Surrogate-model predictions

* monoclinic zirconium oxide in P21/c, No. 14, Re–Zn complex (Re_Zr–Zn_Zr): ML-estimated HSE06 E_b ((Re_Zr–Zn_Zr)[−] formed from Re_Zr[+] + Zn_Zr[2−], positive if bound) 0.62 eV
* wurtzite GaN in P63mc, C on N's site next to interstitial vanadium (V, which isn't a vacancy): ML-estimated HSE06 E_b (neutral pair from neutral constituents, positive if bound) 3.21 eV
* molybdenite (molybdenum(IV) sulfide) in P63/mmc, No. 194, Ti–W complex (Ti_Mo–W_Mo): ML-estimated HSE06 E_b (Fermi level at the conduction band minimum, positive if bound) -0.15 eV
* diamond (carbon), P–Na complex (P_C–Na_i): ML-estimated HSE06 E_b (neutral pair from neutral constituents, positive if bound) 1.39 eV
* cubic yttrium(III) oxide in Ia-3, No. 206, Be–Nb complex (Be_Y–Nb_Y): surrogate HSE06 E_b (neutral pair from neutral constituents, positive if bound) 3.57 eV
* monoclinic HfO2 in P21/c, Nb on Hf's site next to interstitial F: estimated HSE06 E_b (neutral pair from neutral constituents, positive if bound) 2.83 eV
* aluminium nitride, As–Mg complex (As_N–Mg_Al): ML-predicted HSE06 E_b ((As_N–Mg_Al)[3+] formed from As_N[3+] + Mg_Al[0], positive if bound) 2.3 eV
* diamond cubic Si in Fd-3m, interstitial Co next to interstitial Co: ML-estimated HSE06 E_b ((Co_i–Co_i)[0] formed from Co_i[0] + Co_i[0], positive if bound) 0.52 eV
* α-Al2O3 in R-3c, Sn on Al's site next to a vacancy of Al: estimated HSE06 E_b ((Sn_Al–V_Al)[4−] formed from Sn_Al[−] + V_Al[3−], positive if bound) -0.5 eV
* β-Si3N4 in P63/m, Ag on Si's site next to Li on Si's site: surrogate HSE06 E_b (neutral pair from neutral constituents, positive if bound) 1.68 eV
* hafnium orthosilicate in I41/amd, No. 141, Al–Mg complex (Al_Hf–Mg_Si): estimated HSE06 E_b ((Al_Hf–Mg_Si)[2+] formed from Al_Hf[+] + Mg_Si[+], positive if bound) 1.16 eV
* monoclinic gallia, Ge–Re complex (Ge_Ga–Re_Ga): surrogate HSE06 E_b ((Ge_Ga–Re_Ga)[3+] formed from Ge_Ga[+] + Re_Ga[2+], positive if bound) -0.66 eV